# Surrogate-model predictions for possibly hypothetical materials (not first-principles results)

According to ML-HSE06 + SOC, the SiGe (75% Ge)/InGaAs (12.5% In) interface (substrate: Ge(110)) (remark: this method failed a lab check) has an electron barrier from the first layer into the second of -0.1 eV. At the ML-DFT-r2SCAN level, the (31-1) surface of Sc4IrAu2 in C2/m shows a surface energy of 1.2 J/m². At the ML-r2SCAN+rVV10 level, a cubic TmAu(100)/pyrochlore La2Zr2O7(110) stack (remark: this method failed a lab check) shows a work of separation of 1.5 J/m². At the ML-r2SCAN+U level, Y2Fe4AgO9 in P63/mmc shows a formation energy of -2.2 eV per atom. According to ML-r2SCAN+rVV10, Cs2Sc3CdAg2 in R-3 has a formation energy of 0.0 eV per atom. According to ML-r2SCAN+D3, amorphous Ge28Ti18Se54 (remark: a learned potential made the glass) has a formation energy of -0.5 eV/atom. At the ML-RPBE level, the (30-1) face of Co5Sn3 in C2/c shows an adsorption energy of C by RPBE of 1.8 eV. According to ML-DFT-r2SCAN, SmNiC2 in Cc has a shear modulus of 92 GPa. According to ML-r2SCAN+rVV10, melt-quenched amorphous Hf0.61W0.22Al0.17O2.13 (remark: a learned potential made the glass) has a Young's modulus of 106 GPa. At the ML-HSE06 + SOC level, the In0.6875Ga0.3125As0.75P0.25/In0.875Ga0.125As0.1875P0.8125 interface (substrate: GaP(001)) (remark: this method failed a lab check) shows an electron barrier from the first layer into the second of 0.1 eV. According to ML-DFT-r2SCAN, Cs6Be5Zn10As12 in P1 has a hole mass of 0.6 m_e. At the ML-RPBE level, the (100) face of La2Si2I in C2/c shows an adsorption energy of CO by RPBE of -0.8 eV. According to ML-r2SCAN+U, MnRhSnO6 in P42nm (at 300 K) has an isotopically pure lattice thermal conductivity of 24 W/(m K). At the ML-DFT-r2SCAN level, Au4Ga3Sb in Pmm2 shows a plasma frequency of 6.4 eV. At the ML-DFT-r2SCAN level, MoOsB4 in P-6m2 shows a formation energy of -0.3 eV per atom. At the ML-DFT-r2SCAN level, the (105) surface of NaCa2LaF8 in I4/mmm (from the bulk band edges) shows an ionization energy of 8.6 eV. At the ML-HSE06 + SOC level, the GaAsSb (75% Sb)/HgCdS (6.25% Hg) interface (substrate: InP(001)) (remark: this method failed a lab check) shows a hole barrier from the first layer into the second of 1.9 eV. According to ML-r2SCAN+rVV10, averaged at 300 K, SnSi2O6 in C2/c has a mean hole mass of 4 mₑ. At the ML-DFT-r2SCAN level, the (221) face of Mg3Ru2 in P4132 shows a work function of 3.7 eV. According to ML-r2SCAN with HSE06's shift, melt-quenched amorphous Zr0.5Ti0.35Y0.15O1.93 (remark: a learned potential made the glass; this method failed a lab check) has a predicted Tauc gap of 4.4 eV. According to ML-r2SCAN with HSE06 band edges, ErBi on ZnO(10-10) (remark: this method failed a lab check; 4f levels left out) has an electron barrier of -0.3 eV. At the ML-DFT-r2SCAN level, Na3Al2Sb3F24 in Fm-3m shows a formation energy of -3.0 eV per atom. At the ML-r2SCAN+rVV10 level, YCdAsSe in R-3m (remark: without LO-TO splitting) shows a highest zone-center phonon of 207 cm⁻¹. At the ML-r2SCAN and r2SCAN+rVV10 level, Sn8S10O in P212121 shows a static dielectric constant of 22. At the ML-DFT-r2SCAN level, CsBa2YW2O10 in F-43m shows an electron effective mass of 1.0 electron masses. At the ML model of the study of adsorption in HSE06 (starting from r2SCAN's structures) level, the (100) face of HoAlO3 perovskite shows an adsorption energy of OH by HSE06 of 1.0 eV. At the ML-DFT-r2SCAN level, melt-quenched amorphous silicon aluminum oxynitride (Al/(Si+Al) = 0.29, N/(N+O) = 0.07) (remark: a learned potential made the glass) shows a formation energy of -2.8 eV/atom. At the ML-r2SCAN+U level, Ca2Ti6VSn4O18 in P-42m shows a shear modulus of 43 GPa. At the ML-r2SCAN+U level, KCaMoBr6 in Imma shows a hole mass of 4 m_e. At the ML-r2SCAN+rVV10 level, Cmc21 Cs2S3(110) on P63/mmc MoS2(0001) (remark: this method failed a lab check) shows a work of separation of 0.2 J/m². At the ML-r2SCAN+rVV10 level, Al(001)/SrHfO3(001) (remark: this method failed a lab check) shows a work of separation of 1.4 J/m². According to ML-r2SCAN+U+rVV10, the (11-20) surface of RbCaBr3 in P63/mmc has a surface energy of 0.2 J/m².